ML-DFT (r2SCAN) predicts that ErScTaVB4 (P4/mmm) has a wavelength of the reflectance dip of 501 nm.

ML-DFT (r2SCAN) predicts that Ba5 La1 Zn4 (Im-3m) has a wavelength of the reflectance dip of 631 nm.

ML-DFT (r2SCAN) gives Ag4 Au1 Ca7 Cu6 Y4 (P-6m2) a wavelength of the reflectance dip of 491 nm.

ML-DFT (r2SCAN) gives Au2 Ga1 Y2 (P4/mbm) a wavelength of the reflectance dip of 473 nm.